{"compound": "A15 Nb3Au(211) surface", "method": "ML-RPBE", "adsorption energy of OH by RPBE [eV]": -1.7}